formula	space group	theory	result
LaPo2Ge2	I4/mmm, tetragonal	ML-DFT-r2SCAN	least unscreened plasma energy over polarisations 2.40 eV
cerium iridium oxide Ce15IrO24	C2, monoclinic	ML-DFT-HSE06	volume 16.2 Å³/atom